Learned estimates of DFT results for real and hypothetical materials (not first-principles results).

Q: What does ML-DFT-r2SCAN give for Mn at infinite dilution in bcc molybdenum?
A: The solution enthalpy referenced to the pure solute element is 0.24 eV.